Surrogate-model predictions

Within surrogate HSE06, a S_O-Y_Ga pair in beta-Ga2O3 (space group C2/m) is found to have a pairing energy (positive if bound) for Fermi level at the host's own trapped hole's level of 0.05 eV.
Within ML-estimated HSE06, an As_Ti-Mg_Ti pair in rutile TiO2 (space group P42/mnm) is found to have a pairing energy (positive if bound) for Fermi level at the host's own trapped hole's level of 0.34 eV.
Within ML-predicted HSE06, a P_Hf-Vac_O pair in monoclinic HfO2 (space group P21/c) is found to have a pairing energy (positive if bound) for neutral pair from neutral constituents of 1.64 eV.
A C_N-Be_i pair in w-AlN was studied in ML-predicted HSE06, where its pairing energy (positive if bound) for C_N (q = -1) + Be_i (q = +2) ⇌ (C_N–Be_i) (q = +1) equals 2.19 eV.